Rough figures, taken from calculations and perturbed at random.

As for the junction between In0.1875Al0.8125As0.25Sb0.75 and Al0.9375Ga0.0625Sb, (110) orientation, at the in-plane lattice constant of GaSb, the hole barrier from the first layer into the second with approximate HSE06 + spin-orbit coupling comes out at -0.2 eV.
For the hole barrier from the first layer into the second for the junction between GaAs0.875P0.125 and In0.625Al0.375P, (001) orientation, at the in-plane lattice constant of GaAs, the approximate HSE06 + spin-orbit coupling value is 0.4 eV.
The hole barrier from the first layer into the second that approximate HSE06 + spin-orbit coupling assigns to the junction between Hg0.625Mg0.375S and CdS0.25Se0.75, (110) orientation, at the in-plane lattice constant of InP is about -0.62 eV.
The approximate HSE06 + spin-orbit coupling data give the hole barrier from the first layer into the second for the junction between In0.0625Al0.9375P and GaAs0.8125P0.1875, (001) orientation, at the in-plane lattice constant of GaAs0.8125P0.1875 as -1.0 eV.
